Machine-learning estimates, not calculations

The Li interstitial and Re substituting for Mg side by side in rock-salt MgO was studied in ML-predicted HSE06, where its fixed-charge binding energy (q = +2) equals -0.32 eV.

The Na_Ga–V_Ga complex carrying total charge -5 in zinc-blende GaP was studied in ML-r2SCAN, where its migration barrier equals 2.18 eV.

Within surrogate HSE06, Cl on O's site next to a vacancy of O in α-quartz GeO2 is found to have a pair binding energy for a Fermi level at the host's own trapped hole's level of -0.75 eV.

A nearest-neighbor pair of lanthanum on the beryllium site and an arsenic atom occupying an oxygen site in wurtzite BeO was studied in ML-estimated HSE06, where its binding energy associated with As_O(+3) + La_Be(+1) → As_O–La_Be(+4) equals -0.4 eV.

Within ML-estimated HSE06, substitutional lithium on the gallium sublattice paired with an iron atom at an interstitial site in beta-Ga2O3 in C2/m (remark: shallow levels aren't counted) is found to have a ε(+2/+1) − E_V of 0.72 eV.

A complex of interstitial N and the Cd_Ga substitutional defect at nearest-neighbour separation in wurtzite GaN in P63mc was studied in estimated HSE06, where its binding energy at E_F = mid-gap equals 0.84 eV.

Within ML-HSE06, one Mo atom in place of a host Al atom directly beside substitutional Be on the Al site in wurtzite AlN in P63mc is found to have a binding energy, neutral complex from neutral partners of 3.06 eV.

Within ML-HSE06, substitutional Ti on the W site next to the Nb_W substitutional defect in bulk 2H-WSe2 is found to have a fixed-charge binding energy (q = -3) of -1.05 eV.

Ge on Al's site next to Ni on Al's site in θ-Al2O3 in C2/m was studied in estimated HSE06, where its binding energy associated with Ge_Al(0) + Ni_Al(-1) → Ge_Al–Ni_Al(-1) equals 0.59 eV.

Within ML-estimated HSE06, a vacancy on the B sublattice in the first coordination shell of an extra N atom between lattice sites in cubic BAs in F-43m is found to have a binding energy (positive if they attract) (between neutral defects) of 2.37 eV.

Within ML-estimated HSE06, a complex of C occupying one O site and a vacant Y site at nearest-neighbour separation in cubic Y2O3 in Ia-3 (remark: shallow levels aren't counted) is found to have a ε(-4/-5) referenced to the valence band edge of 4.93 eV.

An extra O atom between lattice sites in the first coordination shell of a single Mg atom replacing Si in α-quartz SiO2 was studied in ML-predicted HSE06 (remark: shallow levels aren't counted), where its -2/-4 thermodynamic level below the CBM equals 1.91 eV.

A Si_W substitution beside carbon in place of one sulfur atom in bulk 2H-WS2 was studied in ML-predicted HSE06 (remark: shallow levels aren't counted), where its 0/-1 level, VBM-referenced equals 0.36 eV.

Within ML-HSE06, B on In's site next to interstitial Cl in CuAu-type InGaAs2 (an ordered alloy) is found to have a binding energy (attraction positive) for B_In(0) + Cl_i(+1) → B_In–Cl_i(+1) of 0.51 eV.

O on N's site next to Sc on Si's site in beta-Si3N4 was studied in surrogate HSE06, where its charge-conserving binding energy for O_N(-1) + Sc_Si(-1) → O_N–Sc_Si(-2) equals 0.08 eV.

Within ML-predicted HSE06, As on Sn's site next to N on O's site in rutile SnO2 is found to have a binding energy when E_F lies at mid-gap of 0.32 eV.

The Al_Zr-V_O complex in HfZrO4 in Pc (an ordered alloy) was studied in ML-HSE06 (remark: shallow levels aren't counted), where its ε(+1/0) referenced to the valence band edge equals 4.22 eV.

Within ML-HSE06, the Cu interstitial and an extra Mn atom between lattice sites side by side in monoclinic HfO2 is found to have a reaction energy gain for Cu_i(+1) + Mn_i(+1) → Cu_i–Mn_i(+2) of 0.28 eV.

One Al atom in place of a host Hf atom adjacent to S at a site normally held by O in hafnon, HfSiO4 was studied in ML-estimated HSE06 (remark: shallow levels aren't counted), where its energy of the +1/-1 transition above the valence band top equals 2.23 eV.

Within ML-predicted HSE06, an extra H atom between lattice sites next to the Al vacancy in zinc-blende AlAs (remark: shallow levels aren't counted) is found to have a E(0/-1) − E_VBM of 0.76 eV.

Within surrogate HSE06, Si on Ga's site next to interstitial Li in zinc-blende GaAs is found to have a binding energy with pair and constituents neutral of -0.13 eV.

Substitutional Nb on the Ga sublattice next to a Ta_Zn substitution in InGaZnO4 in P2/m (an ordered alloy) was studied in ML-predicted HSE06, where its binding energy of the pair in charge state +4 equals -1.02 eV.

Within ML-predicted HSE06, the nearest-neighbour configuration of Nb substituting for La and a single La vacancy in rhombohedral LaAlO3 is found to have a defect-pair binding energy for Nb_La(+2) + v_La(-1) → Nb_La–v_La(+1) of 0.82 eV.

The first-neighbour pair formed by Mo occupying one C site and N occupying one C site in 4H-SiC in P63mc was studied in ML-predicted HSE06, where its binding energy for Mo_C(+2) + N_C(+1) → Mo_C–N_C(+3) equals -0.65 eV.